Machine-learning estimates, not calculations

estimated HSE06 run on HfO2 (space group Pca21), C_Hf-Lu_Hf complex finished: pair binding energy for a Fermi level at the conduction band's bottom = -0.3 eV